These calculated values have been blurred a little, so none is exact

approximate hybrid DFT (HSE06) predicts that H at an interstitial site next to a native O interstitial in hafnium oxide [Pca21] has an E_bind (H_i^+ + O_i^0 -> (H_i-O_i)^+, energy cost of separating the pair) of -0.05 eV. approximate hybrid DFT (HSE06) predicts that La on Al's site next to Y on Al's site in α-Al2O3 [R-3c] has an E_bind (La_Al^0 + Y_Al^0 + e⁻ -> (La_Al-Y_Al)^-, energy cost of separating the pair) of -0.22 eV.